Estimates, from a fitted model

For each compound: ML-estimated direct energy gap [eV]; ML-estimated energy gap [eV]; ML-estimated highest optical phonon frequency [meV]; ML-estimated room-temperature thermal conductivity [W/(m K)]; ML-estimated shear modulus [GPa]
sodium potassium chloride Na₀.₉K₀.₁Cl is 7.93, 8.3, 24.2, 3.7, 13.8
potassium terbium samarium chloride K₃Tb₀.₂Sm₀.₈Cl₆ is 6.70, 6.0, 33.8, 0.9, 8.6
RbPbBr0.28Cl2.72 is 3.93, 3.1, 25.2, 0.36, 8.5
Si₀.₂Ge₀.₈C is 3.82, 2.7, 111, 130, 158
lanthanum indium selenide La₁.₃₇In₀.₆₃Se₃ is 1.58, 1.4, 27.1, 0.8, 27.9
niobium copper oxide NbCu₃O₄ [P4̄3m, no. 215] is 1.75, 1.8, 93.2, 1.9, 23.6
zirconium thallium indium selenide Zr₃TlInSe₈ is 1.49, 1.1, 33.3, 0.80, 19.2
barium holmium rubidium selenide BaHoRbSe₃ is 3.14, 2.9, 22.7, 1.4, 20.9
CdCSNCl is 4.53, 3.9, 214, 1.2, 11.0
SnNi₂In₄Nd₂S₁₃ is 1.83, 1.2, 46.9, 1.0, 27.4
silver indium tin oxide AgIn₀.₉₄Sn₀.₀₆O₂ is 2.91, 3.0, 77.7, 4.3, 34.0
ytterbium zinc oxide YbZn₂O₄ is 2.65, 3.3, 83.9, 5.7, 49.5
Na₂SiSe₃ is 3.11, 2.8, 59.5, 0.9, 10.2
Al0.1B0.9N is 6.15, 5.7, 166, 43, 166
MoN₁.₉₅P₀.₀₅ is 1.68, 1.4, 125, 39, 158
Hf0.5Ta0.35N0.65O1.5 is 3.24, 2.7, 123, 4.3, 83